Surrogate-model predictions

We ran ML-estimated HSE06 on the Al_Zr-Ca_Zr complex in Hf0.5Zr0.5O2 in hafnia's polar orthorhombic form, with Hf and Zr in alternate (001) planes and found that its binding energy (positive if they attract) (Al_Zr(0) + Ca_Zr(0) → Al_Zr–Ca_Zr(0)) is 1.19 eV.

We ran ML-estimated HSE06 on Ge on Ga's site next to Mo on Ga's site in zinc-blende GaP (F-43m) and found that its binding energy evaluated at mid-gap is 0.01 eV.